1. Sr2MnTiSe5 (Cmc21): ML-r2SCAN and PBEsol+U max. thickness-shear k² 3 %
2. ordered Hg0.25Cd0.75S (P-43m): ML-DFT-r2SCAN max. thickness-shear k² 7 %